Formula & Theory & Remark & ΦBn [eV] \\
\hline
Pt3Si on Ge(111) & ML-r2SCAN with HSE06 band edges & this method failed a lab check & 0.73 \\
MoAl5 on SiGe(001) & ML-r2SCAN with HSE06 band edges & this method failed a lab check & 0.63 \\
VRh–Ge(100) interface & ML-r2SCAN with HSE06 band edges & this method failed a lab check & 0.57 \\
VPd₂–AlGaN₂(0001) interface & ML-r2SCAN with HSE06 band edges & this method failed a lab check & 1.76 \\
Re–GaN(0001) interface & ML-r2SCAN with HSE06 band edges & this method failed a lab check & 1.27 \\
ZrH–β-Ga₂O₃(100) interface & ML-r2SCAN with HSE06 band edges & this method failed a lab check & 0.19 \\
Nb6C5 on CdS(10-10) & ML-r2SCAN with HSE06 band edges & this method failed a lab check & 0.07 \\
MoP–Ge(111) interface & ML-r2SCAN with HSE06 band edges & this method failed a lab check & 0.61 \\
LaIr₂–InGaAs₂(110) interface & ML-r2SCAN with HSE06 band edges & this method failed a lab check & -0.14 \\
HfB₂–Si(100) interface, with Ga segregated at the interface & ML-r2SCAN with HSE06 band edges & this method failed a lab check & 0.46 \\
Ca2In on InGaP2(001) & ML-r2SCAN with HSE06 band edges & this method failed a lab check & 0.48 \\
PtIn₂–InAlAs₂(001) interface & ML-r2SCAN with HSE06 band edges & this method failed a lab check & 0.67 \\